compound & space group & functional & ω_LO,max [cm^-1] \\
\hline
monoclinic GaMgO5Sr & C2/c & ML-DFT-r2SCAN & 877 \\
orthorhombic Ag2S2SiSrTe2 & Imm2 & ML-r2SCAN+rVV10 and r2SCAN & 519 \\
rhombohedral F6PbRb & R-3 & ML-r2SCAN and HSE06 & 579 \\
monoclinic S5SeSr6 & C2/m & ML-r2SCAN and r2SCAN+rVV10 & 282 \\
monoclinic Ca7O32Sn16Tc & Cm & ML-r2SCAN+U and HSE06 & 680 \\
cubic Ca3F3N & Pm-3m & ML-DFT-r2SCAN & 528 \\
monoclinic GePt8S24Si3 & C2/m & ML-r2SCAN and r2SCAN+rVV10 & 497 \\
tetragonal CuKNa2S2 & I4mm & ML-DFT-r2SCAN & 410 \\